Machine-learning estimates, not calculations

Q: What does estimated HSE06 give for Ag on Hf's site next to interstitial H in Hf0.5Zr0.5O2 in hafnia's polar orthorhombic form, with Hf and Zr in alternate (001) planes?
A: The neutral binding energy is 5.18 eV.

Q: What does surrogate HSE06 give for the nearest-neighbour configuration of the V_Ga defect and a single Ga vacancy in wurtzite GaN?
A: The energy gain upon v_Ga(0) + v_Ga(0) → v_Ga–v_Ga(0) is 1.22 eV.

Q: What does ML-predicted HSE06 give for Se on Si's site next to interstitial Mn in diamond cubic Si (Fd-3m)?
A: The neutral complex dissociation energy is 1.05 eV.

Task: estimate the surrogate HSE06 result for substitutional As on the Zn sublattice paired with a Fe interstitial in wurtzite ZnO (P63mc).
Answer: binding energy with the Fermi level at the conduction band's bottom 0.53 eV

Q: What does estimated HSE06 give for the Zn_C substitutional defect and Sc at a site normally held by C side by side in 4H-SiC?
A: The binding energy of the pair in charge state +1 is 1.86 eV.

Task: estimate the ML-estimated HSE06 result for a complex of Ga at an O site and Ge replacing an Al atom in α-Al2O3.
Answer: binding energy (positive if they attract) (Ga_O(+1) + Ge_Al(+1) → Ga_O–Ge_Al(+2)) 0.6 eV

Q: What does estimated HSE06 give for the Ba_Hf-K_i pair in monoclinic HfO2 (P21/c)?
A: The binding energy for Ba_Hf(0) + K_i(+1) → Ba_Hf–K_i(+1) is 0.43 eV.

Q: What does surrogate HSE06 give for As occupying one Si site paired with Sc on the Si sublattice at nearest-neighbour distance in low quartz (SiO2)?
A: The energy gain upon As_Si(+1) + Sc_Si(-1) → As_Si–Sc_Si(0) is 1.41 eV.

Task: estimate the surrogate HSE06 result for N on Al's site next to S on N's site in wurtzite AlN.
Answer: charge-neutral pair binding energy 4.53 eV

Q: What does surrogate HSE06 give for a P_O substitution paired with an extra, interstitial H atom in monoclinic Ga2O3?
A: The binding energy with the Fermi level at mid-gap is -0.04 eV.